Compound  Symmetry  Case  Method  Remark  Result
monolayer SnS on IrO2(110)  -  -  ML-r2SCAN+rVV10  -  unrelaxed work of separation 2.58 J/m²
amorphous Nb₂O₅-SiO₂-Y₂O₃ (molar ratio 52.8:37.4:9.8)  -  -  ML-r2SCAN+rVV10  a learned potential made the glass  density 3.98 g/cm³
orthorhombic Ga2 Rh1 Zr1  #63  -  ML-r2SCAN  -  estimated band gap 0.00 eV
monoclinic ordered SiSe₁.₅S₀.₅  #8  -  ML-r2SCAN and r2SCAN+rVV10  -  electronic permittivity 4.48
monoclinic Ga1 Na1 O8 W2  #13  -  ML-r2SCAN+U  -  formation energy -2.24 eV/atom
monoclinic Na₂CdH₁₂C₁₈Cl₁₀  #5  -  ML-r2SCAN  -  electronic permittivity by r2SCAN 2.83
ZrSiS/ML PtS₂ junction  -  -  ML-r2SCAN+rVV10 with HSE06 band edges  this method failed a lab check  electron barrier 0.72 eV
orthorhombic Ba6 Ca1 Cr2 O25 Ti7  #43  -  ML-r2SCAN+U and HSE06  -  static dielectric constant 83
trigonal Be13 S15 Zn1  #156  S self-interstitial (Sᵢ), defect formation energy minimized over growth conditions  ML-r2SCAN+rVV10 with HSE06 band edges  further charges may be stable  formation energy with Fermi level in mid gap 2.84 eV
crystalline Mo₃Ti/amorphous HfO₂  -  -  ML-r2SCAN  a learned potential made the glass; this method failed a lab check  effective work function 3.90 eV
orthorhombic NiSi (011) on a cubic BeSe (110) substrate  -  -  ML-r2SCAN+rVV10  this method failed a lab check  work of separation 0.80 J/m²
crystalline Ir₃Zn/amorphous Al₂O₃  -  -  ML-r2SCAN  a learned potential made the glass  unrelaxed work of separation 1.26 J/m²
face-centered cubic Ag  -  isolated Cd solute atom  ML-r2SCAN  -  heat of solution from its element -0.16 eV
Ca2PtWN4  Pna21  -  ML-r2SCAN  -  static dielectric constant 14.4
Ba4InGaF14  P21/m  -  ML-r2SCAN  -  electronic permittivity 2.35
AlSb/In₀.₁₂₅Al₀.₈₇₅As₀.₂₅Sb₀.₇₅ heterojunction, strained to AlAs₀.₈₁₂₅P₀.₁₈₇₅ (110)  -  -  ML-HSE06+SOC  this method failed a lab check  electron barrier from the first layer into the second 0.09 eV